# Learned estimates of DFT results for possibly hypothetical materials (not first-principles results)

[ML-r2SCAN meta-GGA] Lu3TaO7 in Pnma: E_f = -3.66 eV per atom
[ML-r2SCAN meta-GGA] BaCo2Ge8Ir6 in #138: E_f = -0.32 eV per atom
[ML-r2SCAN meta-GGA] CsTi4Ir4Os6Al4As2 in #139: E_f = -0.74 eV per atom
[ML-r2SCAN meta-GGA] La2CoAuN in #123: E_f = -0.87 eV per atom
[ML-r2SCAN meta-GGA] Sc3Mn6Ga10Ag20 in Cmmm: E_f = -0.13 eV per atom
[ML-r2SCAN+rVV10] Ti2AlAs5 in #8: E_f = -0.59 eV per atom
[ML-r2SCAN meta-GGA] Zr13Co2SnP2Rh2 in #156: E_f = -0.62 eV per atom
[ML-r2SCAN meta-GGA] Ba4LuV2In5O18 in #2: E_f = -2.55 eV per atom
[ML-r2SCAN meta-GGA] Ba3TaGa4Pd4 in #119: E_f = -0.56 eV per atom
[ML-r2SCAN meta-GGA] LaRhSn in #62: E_f = -0.92 eV per atom
[ML-r2SCAN meta-GGA] Tm25Tl9Bi6 in #127: E_f = -0.57 eV per atom
[ML-r2SCAN meta-GGA] Pd4PtIn5 in #123: E_f = -0.55 eV per atom